Calculated results with some random noise added

## monoclinic ZrO2, empty O lattice site and substitutional N on the O site side by side
approximate HSE06 results
binding energy (positive if they attract) (between neutral defects): 2.76 eV